Formula & Space group & Theory & Resistivity–mean free path product along the worst axis [×10⁻¹⁶ Ω m²] \\
\hline
Li-Mo compound Li$_5$Mo & P4/mmm, no. 123 & ML-DFT-r2SCAN & 35.8 \\
Fe-Co compound Fe$_3$Co$_2$ & P4/mmm, no. 123 & ML-DFT-r2SCAN & 12.0 \\
Ca2AuMgC & P21/m & ML-DFT-r2SCAN & 39.1 \\
Sr-Fe-Zn compound SrFe$_2$Zn$_2$ & I4/mmm, no. 139 & ML-DFT-r2SCAN & 35.7 \\
F$_6$Zn$_5$Si & Cmmm, no. 65 & ML-DFT-r2SCAN & 241 \\
SrRh$_4$P$_3$ (strontium rhodium phosphide) & P6$_3$/mcm, no. 193 & ML-DFT-r2SCAN & 31.2 \\
Ti$_2$N (titanium nitride) & R$\bar{3}$m, no. 166 & ML-DFT-r2SCAN & 18.2 \\
Ba-Ag-In compound Ba$_4$AgIn$_2$ & I4/mmm, no. 139 & ML-DFT-r2SCAN & 42.2 \\
Pd-Hf-In compound Pd$_3$HfIn$_2$ & Cmmm, no. 65 & ML-DFT-r2SCAN & 33.1 \\
Zr$_6$FeSi$_2$ (zirconium iron silicide) & P$\bar{6}$2m, no. 189 & ML-DFT-r2SCAN & 26.3 \\
Ti-V-Mn compound TiV$_6$Mn$_2$ & C2/m, no. 12 & ML-DFT-r2SCAN & 13.1 \\
Co-Ni-Pt-Cu compound Co$_2$NiPtCu$_4$ & R$\bar{3}$m, no. 166 & ML-DFT-r2SCAN & 12.1 \\
HfPd2Al2 & P4/mbm & ML-DFT-r2SCAN & 20.7 \\
Sc-V-Mo compound ScV$_2$Mo & P4/mmm, no. 123 & ML-DFT-r2SCAN & 16.8 \\
Mg-Au-Ga compound Mg$_2$AuGa & P4/mmm, no. 123 & ML-DFT-r2SCAN & 9.3 \\
FeAl$_2$Si (iron aluminum silicide) & C2/c, no. 15 & ML-DFT-r2SCAN & 55 \\
TaMn5Ir2 & P-4m2 & ML-DFT-r2SCAN & 27.2 \\
Ga$_3$GeIr$_2$Pt$_6$ & R$\bar{3}$m, no. 166 & ML-DFT-r2SCAN & 24.6 \\
Sr-Y-Cu-Au compound Sr$_7$YCu$_4$Au$_4$ & Pbcm, no. 57 & ML-DFT-r2SCAN & 51 \\
Sr$_3$Bi$_2$Ge$_2$ (strontium bismuth germanide) & C2/m, no. 12 & ML-DFT-r2SCAN & 126 \\
Ca-Ag-In compound Ca$_6$Ag$_5$In & Cmmm, no. 65 & ML-DFT-r2SCAN & 17.1 \\
MgPdAs (magnesium palladium arsenide) & I4/mmm, no. 139 & ML-DFT-r2SCAN & 19.2 \\
ZrSc3Fe2PO6 & Pmmm & ML-DFT-r2SCAN & 470 \\
Ti-Cr-Pd compound Ti$_2$CrPd & P4/mmm, no. 123 & ML-DFT-r2SCAN & 17.9 \\